# Learned estimates of DFT results for real and hypothetical materials

CsYSiO4 in P31c
functional: ML-HSE06
estimated band gap: 5.91 eV

SrCa2BH9 in No. 3
functional: ML-DD-r2SCANH with spin-orbit coupling
estimated band gap: 5.00 eV

Rb3AgF6 in No. 14
functional: ML-HSE06
estimated band gap: 3.01 eV

SrRh2Se4 in No. 20
functional: ML-GW (G0W0 from r2SCAN)
estimated band gap: 0.98 eV